Estimated by a model fitted to DFT

Within estimated r²SCAN+rVV10, Ba(110) on Ta-ended TaN(0001) (ε-TaN structure) (remark: this method has passed no lab check, and failed one on pairs that react) is found to have a work of interfacial separation per unit area of 2.62 J m⁻².